README: all listed values are machine-learned estimates of what the stated method would give and should not be cited as calculations or measurements. Some random noise has been added.

With exchange and correlation described by estimated r²SCAN+rVV10, the interfacial work of separation (both surfaces relaxed, impurity retained by the one that binds it more strongly) for indium (101) in contact with lithium fluoride (001) across an interface containing 5.4e14 Zr atoms per square centimetre (remark: this method failed a lab check: a work of adhesion's change between two substrates) is about 0.5 J/m^2.
Within the estimated r²SCAN+rVV10 approximation, the relaxed work of adhesion for the gold (001)/ditantalum boride (101) interface with Cl at an areal density of 13.0 nm^-2 (remark: this method has passed no lab check, and failed one on pairs that react) takes the value 1.2 J/m^2.
Result for magnesium titanate (10-14) covered first with 6.7 N atoms per square nanometre and then with niobium (110) (remark: not checked against measurements), estimated r2SCAN level, relaxed work of separation (impurity left on the energetically preferred surface): 1.4 J/m^2.
Property: film-substrate work of separation (including relaxation, with the impurity remaining on the surface where it is more stable); system: the bismuth (0001)/titanium monosilicide (210) junction incorporating Cr impurities at 7.6e14 cm⁻² (remark: not checked against measurements); estimated r2SCAN value: 2.0 J/m^2.
In the estimated r2SCAN description of nickel (001) deposited over H at 8.6 atoms per nm² on lithium tantalate (11-20) (remark: not checked against measurements), the relaxed film-substrate work of separation is about 0.89 J/m^2.
Estimated r²SCAN+rVV10 puts the relaxed separation work (lower of the values for leaving the impurity on the film or on the substrate) for an overlayer of titanium nitride (001) on dinickel boride (101) with Cl at 1/4 monolayer coverage at the buried interface (remark: this method has passed no lab check, and failed one on pairs that react) at about 1.31 J/m^2.
Estimated r2SCAN | the potassium (110)/TaN-terminated tungsten carbide-structured tantalum nitride (10-11) interface with 3.2 Mg atoms per square nanometre (remark: not checked against measurements) | work of separation | 0.6 J/m^2
The table lists the estimated r2SCAN relaxed work of separation for palladium silicide (11-21) covered first with S at 4.7 atoms per nm² and then with gold (001) (remark: not checked against measurements) as 0.7 J/m^2.
The estimated r²SCAN+rVV10 relaxed separation energy per unit area for tin (100)/V-terminated vanadium aluminum carbide (0001) with 6.1 atoms/nm² of Mn between film and substrate (remark: this method has passed no lab check, and failed one on pairs that react) is 3.5 J/m^2.
We report the estimated r²SCAN+rVV10 relaxed separation work for the indium (101)/Al-terminated Ta2AlC (0001) junction incorporating 1.3e15 B atoms per square centimetre (remark: this method has passed no lab check, and failed one on pairs that react) as 1.2 J/m^2.
Entry for an interface holding H at a coverage of 1/3 ML between copper (111) and Sc-terminated scandium diboride (0001) (remark: not checked against measurements): estimated r2SCAN interfacial work of separation (both surfaces relaxed, impurity retained by the one that binds it more strongly) = about 2.3 J/m^2.
